- W6C5 in P1, neutral W vacancy, W-rich: ML-r2SCAN meta-GGA energy of formation 2.03 eV
- tetragonal Tb2Pd2P in #127, V_P^{0}, P-rich growth conditions: ML-r2SCAN meta-GGA energy of formation 2.70 eV
- tetragonal WNi13Pd2Al4 in #83, V_Al^{0}, Al-rich growth conditions: ML-r2SCAN meta-GGA energy of formation 3.47 eV
- orthorhombic Sn5Ag2 in #72, V_Sn^{0}, Sn-rich growth conditions: ML-r2SCAN meta-GGA energy of formation 0.42 eV
- tetragonal ordered Mg0.4Zn0.2Cd0.4 in #139, V_Cd^{0}, Cd-rich growth conditions: ML-r2SCAN meta-GGA energy of formation 0.36 eV
- orthorhombic BaSm2O4 in #62, V_Ba^{0}, Ba-rich growth conditions: ML-r2SCAN meta-GGA energy of formation 7.97 eV
- AgInTe2O8 in P2, neutral Te vacancy, Te-rich: ML-r2SCAN meta-GGA energy of formation 7.67 eV
- orthorhombic Zr6O2N in #58, V_O^{0}, O-rich growth conditions: ML-r2SCAN meta-GGA energy of formation 5.96 eV
- triclinic LaTa2Ag3S8 in #1, V_S^{0}, S-rich growth conditions: ML-r2SCAN meta-GGA energy of formation 2.21 eV
- Hf5Se4 in R-3m, neutral Se vacancy, Se-rich: ML-r2SCAN meta-GGA energy of formation 3.82 eV
- orthorhombic Lu12MnIn4Fe3O8 in #35, V_O^{0}, O-rich growth conditions: ML-r2SCAN meta-GGA energy of formation 6.35 eV
- orthorhombic Sr3In2As4 in #58, V_Sr^{0}, Sr-rich growth conditions: ML-r²SCAN+rVV10 energy of formation 4.48 eV
- CsScS2 in P63/mmc, neutral S vacancy, S-rich: ML-r2SCAN meta-GGA energy of formation 4.62 eV
- tetragonal MgZnSi2P4 in #82, V_P^{0}, P-rich growth conditions: ML-r2SCAN meta-GGA energy of formation 3.23 eV
- orthorhombic CoUS3 in #62, V_S^{0}, S-rich growth conditions: ML-r2SCAN meta-GGA energy of formation 2.35 eV
- orthorhombic HfPdIn4 in #63, V_Hf^{0}, Hf-rich growth conditions: ML-r2SCAN meta-GGA energy of formation 0.85 eV
- hexagonal TaCr2AlC2 in #194, V_Al^{0}, Al-rich growth conditions: ML-r2SCAN meta-GGA energy of formation 2.53 eV
- hexagonal V4Ga2N in #187, Vac_N^{0}, N-rich growth conditions: ML-r2SCAN meta-GGA energy of formation 3.51 eV
- cubic Mn3Ni in #225, V_Ni^{0}, Ni-rich growth conditions: ML-r2SCAN meta-GGA energy of formation 1.68 eV
- tetragonal LaFeIrSi2 in #119, V_Ir^{0}, Ir-rich growth conditions: ML-r2SCAN meta-GGA energy of formation 2.76 eV
- tetragonal Ni6SiSb in #123, V_Ni^{0}, Ni-rich growth conditions: ML-r2SCAN meta-GGA energy of formation 0.73 eV
- hexagonal PrP3O9·3H2O in #174, V_O^{0}, O-rich growth conditions: ML-r2SCAN meta-GGA energy of formation 3.32 eV
- hexagonal CrCdPt2PbAu2 in #174, V_Au^{0}, Au-rich growth conditions: ML-r2SCAN meta-GGA energy of formation 0.65 eV
- cubic AlV2GaPt4 in #225, Vac_Pt^{0}, Pt-rich growth conditions: ML-r2SCAN meta-GGA energy of formation 1.11 eV
- MgO2 in P6122, neutral O vacancy, O-rich: ML-r2SCAN meta-GGA energy of formation 1.12 eV
- tetragonal CaSbO3 in #140, V_O^{0}, O-rich growth conditions: ML-r2SCAN meta-GGA energy of formation 2.60 eV
- Ca3ZrCd9SnO16 in P-1, neutral Zr vacancy, Zr-rich: ML-r2SCAN meta-GGA energy of formation 14.91 eV
- triclinic CaZrGeO5 in #2, V_O^{0}, O-rich growth conditions: ML-r2SCAN meta-GGA energy of formation 3.78 eV
- hexagonal BaB2C4 in #174, V_C^{0}, C-rich growth conditions: ML-r2SCAN meta-GGA energy of formation 3.88 eV
- orthorhombic Li4Y5Mg5Pt6 in #62, V_Pt^{0}, Pt-rich growth conditions: ML-r2SCAN meta-GGA energy of formation 2.79 eV
- cubic Na8Al6Si6O25 in #195, V_O^{0}, O-rich growth conditions: ML-r2SCAN meta-GGA energy of formation 5.78 eV
- tetragonal PrPt2Ni4 in #136, V_Ni^{0}, Ni-rich growth conditions: ML-r2SCAN meta-GGA energy of formation 0.82 eV